ML-r2SCAN+rVV10 with HSE06 band edges predicts that tetragonal Sr2ZnN2(001) on top of cubic BAs(110), coincidence cell 2 has a barrier height for electrons going from BAs to Sr2ZnN2 of 0.27 eV.
ML-r2SCAN+rVV10 with HSE06 band edges predicts that tetragonal Cu2CdSnS4(001) on top of cubic GaAs(110) has a barrier height for electrons going from GaAs to Cu2CdSnS4 of -0.25 eV.
ML-r2SCAN+rVV10 with HSE06 band edges predicts that hexagonal Na3Sb(10-10) on top of antifluorite Mg2Si(110) has a barrier height for electrons going from Mg2Si to Na3Sb of -0.06 eV.
ML-r2SCAN+rVV10 with HSE06 band edges gives Fd-3m Si(100) on P-3m1 Tm2O2S(0001) (remark: 4f levels left out) a barrier height for electrons going from Tm2O2S to Si of -0.57 eV.